Predictions of a model fitted to DFT:

ML-r2SCAN+U run on Ra2LaAl3O8 (P4/mmm, #123) finished: m_h* = 2.32 m₀
ML-r2SCAN+rVV10 run on Ba2TeS4 (P21/m, #11) finished: m_h* = 1.18 m₀
ML-r²SCAN run on NaSrSnH3 (P63/mmc, #194) finished: m_h* = 0.59 m₀
ML-r²SCAN run on Na2Rb3NpO6 (C2/m) finished: m_h* = 4.9 m₀
ML-r2SCAN+rVV10 run on RbIO4 (C2/c, #15) finished: m_h* = 9.6 m₀
ML-r2SCAN+rVV10 run on Li(NH3)I (Cmc21) finished: m_h* = 2.07 m₀
ML-r2SCAN+rVV10 run on HfNF (Pmmn, #59) finished: m_h* = 0.58 m₀
ML-r2SCAN+rVV10 run on CsReBr4 (Pbca, #61) finished: m_h* = 14.2 m₀